Estimates for ideal, clean interfaces

surrogate r2SCAN+rVV10 predicts that I4/mmm Bi2O2Se(101) on I4/mmm Bi2O2Te(101) has a work of separation of 1.25 J/m².

surrogate r2SCAN+rVV10 gives F-43m VFeSb(110) on Fm-3m MgO(100) a work of separation of 0.83 J/m².

surrogate r2SCAN+rVV10 gives P63cm GdInO3(11-20) on Pnma CuSbS2(001) a work of separation of 0.89 J/m².

surrogate r2SCAN+rVV10 gives fcc Ac(111) deposited on cubic TbHg(100) a work of separation of 2.06 J/m².

surrogate r2SCAN+rVV10 gives C40 TaGe2(0001) deposited on hexagonal TiB2(10-11) a work of separation of 3.38 J/m².

surrogate r2SCAN+rVV10 predicts that tetragonal CuAu(001) deposited on fcc Ni(110) has a work of separation of 3.93 J/m².

surrogate r2SCAN+rVV10 gives cubic V3Ge(110) deposited on β-Ag2MoO4(110) (remark: this method failed a lab check: work of separation) a work of separation of 3.63 J/m².

surrogate r2SCAN+rVV10 predicts that cubic LaZn(110) deposited on cubic LuRh2(100) has a work of separation of 3.26 J/m².

surrogate r2SCAN+rVV10 predicts that orthorhombic BaAg2(011) deposited on body-centered tetragonal In(101) has a work of separation of 1.14 J/m².

surrogate r2SCAN+rVV10 predicts that F-43m BeTe(111)B on R-3m Ba2NF(0001) has a work of separation of 1.02 J/m².

surrogate r2SCAN+rVV10 gives rhombohedral CdCl2(0001) deposited on rhombohedral RbDyS2(10-14) a work of separation of 0.29 J/m².

surrogate r2SCAN+rVV10 gives tetragonal Sr3Ti2O7(001) deposited on cubic BaF2(110) a work of separation of 0.52 J/m².